Estimates for ideal, clean interfaces

[ML-r2SCAN+rVV10] P63/mmc TlInS2(0001) on F-43m GaP(111)B: work of separation = 0.45 J/m²
[ML-r2SCAN+rVV10] Pt(111) grown on CaO2H2(0001) (remark: this method failed a lab check: work of separation): work of separation = 0.59 J/m²
[ML-r2SCAN+rVV10] TaAs(001) grown on RuGe(100) (remark: this method failed a lab check: work of separation): work of separation = 4.8 J/m²
[ML-r2SCAN+rVV10] Nb3B4(001) grown on SrZnO2(101) (remark: this method failed a lab check: work of separation): work of separation = 2.66 J/m²
[ML-r2SCAN+rVV10] Pt(100) grown on Cu3TaS4(100) (remark: this method failed a lab check: work of separation): work of separation = 1.72 J/m²
[ML-r2SCAN+rVV10] HfSe3(001) grown on AgScO2(01-12): work of separation = 0.4 J/m²
[ML-r2SCAN+rVV10] MoSi2(001) grown on CoB(001): work of separation = 4.44 J/m²
[ML-r2SCAN+rVV10] NbSe3(10-1) grown on CuInS2(101) (remark: this method failed a lab check: work of separation): work of separation = 0.33 J/m²
[ML-r2SCAN+rVV10] AlB2-type YSi2(11-20) grown on Cu(110): work of separation = 2.5 J/m²
[ML-r2SCAN+rVV10] P4/nmm ZrSiS(001) on Fm-3m TiC(100): work of separation = 0.48 J/m²
[ML-r2SCAN+rVV10] ErAs(100) grown on BaSnO3(110) (remark: this method failed a lab check: work of separation): work of separation = 1.41 J/m²
[ML-r2SCAN+rVV10] NbAs(001) grown on FeAl6(111): work of separation = 3.9 J/m²
[ML-r2SCAN+rVV10] P4/mmm BaNb7O9(001) on Pm-3m Ti3InN(100): work of separation = 3.29 J/m²
[ML-r2SCAN+rVV10] Fm-3m Ag(100) on R-3m Ti8C5(01-12): work of separation = 2.08 J/m²
[ML-r2SCAN+rVV10] Ta3S2(010) grown on GaP(110) (remark: this method failed a lab check: work of separation): work of separation = 0.27 J/m²
[ML-r2SCAN+rVV10] Ag(100) grown on RbCaF3(110) (remark: this method failed a lab check: work of separation): work of separation = 0.5 J/m²
[ML-r2SCAN+rVV10] Imma BaAg2(011) on P-62m Pd2Ge(10-10): work of separation = 1.82 J/m²
[ML-r2SCAN+rVV10] Ni2Si(001) grown on Hf2Ge(211): work of separation = 3.82 J/m²
[ML-r2SCAN+rVV10] NbB(001) grown on RbNdS2(10-14) (remark: this method failed a lab check: work of separation): work of separation = 1.08 J/m²
[ML-r2SCAN+rVV10] Ti2N(210) grown on CoSn2(100): work of separation = 2.43 J/m²
[ML-r2SCAN+rVV10] orthorhombic SrZrO3(010) grown on Cu2ZnSnSe4(100): work of separation = 0.51 J/m²
[ML-r2SCAN+rVV10] Ti3AlC2(0001) grown on DyH2(111): work of separation = 2.38 J/m²
[ML-r2SCAN+rVV10] Fm-3m Au(111) on P63/mmc ZrNi3(0001): work of separation = 3.33 J/m²
[ML-r2SCAN+rVV10] WSi2(110) grown on Ca2AsI(0001) (remark: this method failed a lab check: work of separation): work of separation = 0.59 J/m²